Cu3Au(111)/ZrSiO4(100) stack by ML-r2SCAN+rVV10 with HSE06 band edges => n-type SBH 2.11 eV
Ba1 F5 Ga1 (P2_12_12_1), Ni substitutional on F (Ni_F) by ML-HSE06 (remark: further charges may be stable) => (0/-) defect level above the top of the valence band 6.00 eV